{"formula": "AgGeSbSe3", "sg": "Cc, #9", "case": "N replacing Se (N_Se)", "xc": "ML-hybrid DFT (HSE06)", "remark": "further charges may be stable", "charge-state transition level (0/−) referenced to the VBM [eV]": 0.02}
{"formula": "Nd3O7Sb", "sg": "Amm2, #38", "xc": "ML-r2SCAN+rVV10", "remark": "4f levels left out", "estimated VBM–CBM gap [eV]": 3.66}